At the ML-DFT (r2SCAN) level, Sc2Zr2Ni (I4/mmm, No. 139) shows a mean sound velocity vm of 2.99 km s⁻¹.
At the ML-DFT (r2SCAN) level, Sr2(CrO3)(CrO4) (C2, No. 5) shows a total intensity of the IR-active modes of 8523 km/mol.
According to ML-DFT (r2SCAN), Zr2NiGa3 (P6/m, No. 175) has a R at λ = 633 nm of 50.6 %.
At the ML-r²SCAN+rVV10 level, NiS(11-20) on a WC(10-11) substrate shows a CPD of 1.39 eV.
At the ML-r²SCAN+rVV10 level, CaRuF6 (C2/m, No. 12) shows a CB1–CB2 separation within the CBM spin channel of 0.01 eV.
At the ML-r²SCAN+U level, Ba2MnTiO5 (P4/nmm, No. 129) shows an E(lowest non-FM order) − E(FM) of -53 meV per magnetic atom.
At the ML-DFT (r2SCAN) level, Sc2TiMoO8 (I-4) shows an energy difference between the first and second conduction bands of 0.18 eV.
At the ML-DFT (r2SCAN) level, Hf2V3Ru (R-3m, No. 166) shows a bulk modulus of 181 GPa.